{"formula": "SrCa3Co", "sg": "Pm-3m", "xc": "ML-DFT-r2SCAN", "formation energy from the elements [eV/atom]": 0.1}
{"formula": "interface between Ni3Si and AlGaAs2(001)", "xc": "ML-DFT-r2SCAN", "interfacial energy γ [J/m2]": 1.3}
{"formula": "Cd0.8125Mg0.1875S0.125Te0.875/Cd0.875Mg0.125Te on MgTe(001)", "xc": "ML-HSE06 with spin–orbit coupling", "remark": "this method failed a lab check", "conduction band offset ΔEc (positive if lower in the first layer) [eV]": 0.1}
{"formula": "AgHg2InS4", "sg": "I-42m", "xc": "ML-TASK", "predicted electronic band gap [eV]": 0.9}
{"formula": "BaAg2TiSe4", "sg": "I222", "xc": "ML-DFT-r2SCAN", "remark": "without LO-TO splitting", "maximum zone-center phonon frequency (no LO-TO splitting) [cm^-1]": 316}
{"formula": "Mg9Cu2Sn3", "sg": "R-3", "case": "(11-23) surface plane", "xc": "ML-BEEF-vdW, on RPBE's structures", "BEEF-vdW hydrogen adsorption energy E_ads [eV]": -0.3}
{"formula": "a-GeTeSe (atomic ratio Ge:Te:Se = 28:30:42)", "xc": "ML-r2SCAN+rVV10", "remark": "a learned potential made the glass", "density ρ [g cm⁻³]": 4.7}
{"formula": "CoAlO2", "sg": "P21/m", "xc": "ML-r2SCAN+U", "predicted electronic band gap [eV]": 0.6}
{"formula": "AlxGa1−xAs (x = 0.6875)/Al0.75Ga0.25As0.75Sb0.25 heterojunction, (001) orientation, at the in-plane lattice constant of GaAs", "xc": "ML-HSE06 with spin–orbit coupling", "remark": "this method failed a lab check", "conduction band offset ΔEc (positive if lower in the first layer) [eV]": -0.1}
{"formula": "K2LiInAs2", "sg": "Cmce", "case": "Sn(As)", "xc": "ML-DD-RSH-CAM", "remark": "further charges may be stable", "trap level Et − Ev (0/-) [eV]": 1.0}
{"formula": "Fe2BMoRh3Au", "sg": "Cmcm", "xc": "ML-DFT-r2SCAN", "elastic shear modulus [GPa]": 75}
{"formula": "Al0.125Ga0.875As0.8125P0.1875/Al0.625Ga0.375As0.4375P0.5625 heterojunction, (001) orientation, at the in-plane lattice constant of AlAs0.375P0.625", "xc": "ML-HSE06 with spin–orbit coupling", "remark": "this method failed a lab check", "valence band offset ΔEv (positive if lower in the second layer) [eV]": 0.5}
{"formula": "Al0.125Ga0.875As0.5Sb0.5/In0.3125Al0.6875As0.75P0.25 heterojunction, (001) orientation, at the in-plane lattice constant of InP", "xc": "ML-HSE06 with spin–orbit coupling", "remark": "this method failed a lab check", "conduction band offset ΔEc (positive if lower in the first layer) [eV]": 0.2}
{"formula": "amorphous B66Y17Zr17 oxide", "xc": "ML-r2SCAN+rVV10", "remark": "a learned potential made the glass", "energy of formation [eV/atom]": -3.0}
{"formula": "Ho2Ni2Sn6Pd7Pt4", "sg": "P4/mmm", "xc": "ML-DFT-r2SCAN", "plasma frequency ωp [eV]": 3.6}
{"formula": "Hf4N5", "sg": "P-1", "case": "(13-1) surface plane", "xc": "ML-DFT-r2SCAN", "surface energy γ [J/m2]": 1.5}
{"formula": "a-GeTeSe (atomic ratio Ge:Te:Se = 11:83:6)", "xc": "ML-r2SCAN+D3", "remark": "a learned potential made the glass", "ΔEf [eV/atom]": 0.1}
{"formula": "K4RuSn4", "sg": "P4/mcc", "xc": "ML-DFT-r2SCAN", "predicted electronic band gap [eV]": 0.0}
{"formula": "Ge8Sc3AuTe8S4", "sg": "Cm", "xc": "ML-r2SCAN+rVV10", "elastic shear modulus [GPa]": 21}
{"formula": "a-Ti–Hf–Si–O–N (14.2 at.% Ti, 13.5 at.% Hf, 10.8 at.% Si, 30.8 at.% O and 30.8 at.% N)", "xc": "ML-r2SCAN+rVV10", "remark": "a learned potential made the glass", "density ρ [g cm⁻³]": 6.1}
{"formula": "K2VBr4Cl2", "sg": "P-1", "case": "(20-1) surface plane, from the bulk band edges", "xc": "ML-r2SCAN+U+rVV10", "ionisation energy [eV]": 6.7}
{"formula": "CsRh3O4", "sg": "Pm-3n", "case": "(110) surface plane", "xc": "ML-DFT-r2SCAN", "surface energy γ [J/m2]": 0.8}
{"formula": "a-GeAsTeSe (atomic ratio Ge:As:Te:Se = 13:17:35:35)", "xc": "ML-r2SCAN+D3", "remark": "a learned potential made the glass", "ΔEf [eV/atom]": 0.0}
{"formula": "1L-WSi2N4/TaN(110) interface", "xc": "ML-r2SCAN+rVV10", "Wad (unrelaxed) [J/m2]": 1.1}